Machine-learning estimates, not calculations

Calculations on the v_Si-C_i associate in α-quartz SiO2 [P3_221] with ML-estimated hybrid DFT (HSE06) yield a binding energy (positive if they attract) (v_Si(0) + C_i(+1) → v_Si–C_i(+1)) of 6.07 eV. With ML-hybrid DFT (HSE06), we obtain for the Te_O-v_Si associate in hafnon (HfSiO4) a binding energy (positive if they attract) (between neutral defects) of 7 eV.